Values estimated by a neural network (not first-principles results).

amorphous Si0.48Ge0.23Zr0.21Ti0.08O2 by ML-r2SCAN+rVV10 (remark: a learned potential made the glass) -> elastic modulus 65 GPa
largely disordered LaZr in contact with a-Al2O3, interfacial oxygen 7 nm⁻² by ML-r2SCAN meta-GGA (remark: a learned potential made the glass) -> unrelaxed interfacial separation energy per unit area 2.85 J m⁻²
BN2P [Pna21], (110)-oriented surface by ML-r2SCAN meta-GGA -> surface energy σ 1.01 J m⁻²
Zn4CoS5 [I-4] by ML-r2SCAN meta-GGA -> bulk modulus B 77 GPa
SrTi2C [Cmmm] by ML-PBEsol + spin-orbit coupling -> electrical resistivity at 300 K 31.0 μΩ cm
As [R-3m], Ag at infinite dilution by ML-r2SCAN+rVV10 -> enthalpy of dissolution of the solute from its elemental form 1.01 eV
AlGaP (93.75% Al)/In0.5625Al0.4375As0.125P0.875 heterojunction, pseudomorphic on AlAs0.5625P0.4375(001) by ML-HSE06 + spin-orbit coupling (remark: this method failed a lab check) -> valence band offset ΔEv (positive if lower in In0.5625Al0.4375As0.125P0.875) -0.39 eV
Fe(AsF6)2 [I-42d] by ML-r2SCAN+U -> effective mass of electrons 0.89 m_0